{"compound": "Cd3TeSe2 (010) surface", "space_group": "Fdd2", "method": "ML-r²SCAN+rVV10", "tensile surface stress averaged over directions [N/m]": 0.3}
{"compound": "Ba2CuPuO6 (100) surface", "space_group": "I4/m", "method": "ML-r²SCAN+U", "tensile surface stress averaged over directions [N/m]": 0.3}
{"compound": "Mg2VPt5B2 (110) surface", "space_group": "P4/mbm", "method": "ML-DFT-r2SCAN", "tensile surface stress averaged over directions [N/m]": 2.3}
{"compound": "Y4RhGa", "space_group": "C2/c", "system": "(010) surface", "method": "ML-DFT-r2SCAN", "tensile surface stress averaged over directions [N/m]": 0.7}
{"compound": "Ba3Y4O9 (0001) surface", "space_group": "R32", "method": "ML-DFT-r2SCAN", "tensile surface stress averaged over directions [N/m]": -1.6}
{"compound": "calcium magnesium pyrophosphate (CaMgP2O7)", "space_group": "P-1", "system": "(100)-oriented surface", "method": "ML-r²SCAN+U", "tensile surface stress averaged over directions [N/m]": 1.4}
{"compound": "BaCrF6 (111) surface", "space_group": "C2/m", "method": "ML-r²SCAN+U", "tensile surface stress averaged over directions [N/m]": 0.9}
{"compound": "ScCo4B6 (010) surface", "space_group": "Cmmm", "method": "ML-DFT-r2SCAN", "tensile surface stress averaged over directions [N/m]": 2.6}